Ba3Y2O6 [I4/mmm], Zr-for-Y substitution (ZrY), in the growth limit that most favours this defect by ML-r2SCAN with HSE06 band edges (remark: further charges may be stable) -> formation energy with the Fermi level at midgap -1.38 eV
Al12Ga5FeAg3S28 [F-43m], Ga vacancy, in the growth that favours it most by ML-r2SCAN with HSE06 band edges (remark: further charges may be stable) -> formation energy with the Fermi level at midgap 0.63 eV
Mg2ZnO3 [Cmc21], H in an interstitial position (H_i) by an ML model of the study of a defect (r2SCAN, against HSE06's band edges) (remark: further charges may be stable) -> defect formation energy at mid-gap under the most favorable growth conditions 0.76 eV
CdAl4Sb4S [R3m], Ag-for-Cd substitution (AgCd), in the growth limit that most favours this defect by ML-r2SCAN with HSE06 band edges (remark: further charges may be stable) -> formation energy with the Fermi level at midgap 0.22 eV
Cd4Te3Se [P-43m], Sm-for-Cd substitution (SmCd), in the growth limit that most favours this defect by ML-r2SCAN+rVV10 with HSE06 band edges (remark: further charges may be stable) -> formation energy with the Fermi level at midgap 1.07 eV
CdSiAsP [I212121], Al-for-Si substitution (AlSi), in the growth limit that most favours this defect by ML-r2SCAN with HSE06 band edges (remark: further charges may be stable) -> formation energy with the Fermi level at midgap 0.15 eV
Mg4ZnO5 [C2/m], Pt on O's site, in the growth that favours it most by ML-r2SCAN with HSE06 band edges (remark: further charges may be stable) -> formation energy with the Fermi level at midgap 5.85 eV
Sc8Se6SNCl8 [Cmce], Al in an interstitial position (Al_i) by an ML model of the study of a defect (r2SCAN, against HSE06's band edges) (remark: further charges may be stable) -> defect formation energy at mid-gap under the most favorable growth conditions 1.57 eV